Estimates, from a fitted model

Columns: ML-estimated nanoindentation hardness [GPa]; ML-estimated melting point [K]; ML-estimated thermal conductivity [W/(m K)]; ML-estimated modulus of compression [gigapascals]
HfNbTaMnZrC5 (Fm-3m): 24 2962 13.6 258
TaTiVNiPtC5: 13 1982 10.1 256
intermetallic YbAl6 (Pm-3m): 3.1 1244 30.8 75
hafnium cobalt silicide HfCoSi: 12 2129 6.3 180
iron ruthenium phosphide Fe1.77Ru0.23P: 9 1486 3.60 186
intermetallic V5Cu3: 4.4 1439 18.5 164
europium mercury iodide Eu0.94Hg0.06I2: 0.61 951 0.75 20.1
intermetallic Y0.9Cu0.1: 1.0 1340 3.93 42.5
TiSiGe12: 6.5 884 3.16 82
ZrC0.9409N0.0291: 26 3651 33.1 225
intermetallic AlVFeCo: 8 1741 18.6 195
samarium titanium boride SmTi3B: 5.8 1614 12.7 103
lanthanum oxide LaO2: 6.3 2513 6.0 146
intermetallic Lu0.92Sc0.08: 1.0 1720 11.7 48.6
zirconium cobalt oxide ZrCo2O4: 9 1988 3.54 166
intermetallic Ba2Sn: 1.0 1337 0.70 21.6
titanium aluminum chromium silicide TiAlCr2Si2: 9 1736 5.5 152
zinc gallium silicide Zn5Ga2Si: 4.2 623 42.2 74
titanium vanadium carbide Ti0.66V0.34C (Fm-3m): 33 2944 27.3 255
Ag0.92Au0.08P2: 3.3 1016 1.00 67
Fe2B4WXe: 15 1921 14.6 209
Si2SnC: 9 1214 31.5 114
chromium indium carbide Cr2InC2: 6.7 1642 10.5 167
scandium niobium boride Sc3NbB38: 36 2292 51 220
intermetallic Ga0.02In0.98: 0.28 390 65 41.1
PC2: 16 986 59 46.2
Y2Mg4AgGe2: 4.3 1386 12.7 63
hafnium zirconium molybdenum carbide HfZrMoC3: 21 3068 15.1 255
magnesium silicide Mg2Si11: 7.4 1159 7.7 85
intermetallic Rh7Fe6: 2.5 1744 48.5 195
La2S3O9: 3.5 1073 2.27 46.5
SiAlW: 10 2025 16.5 194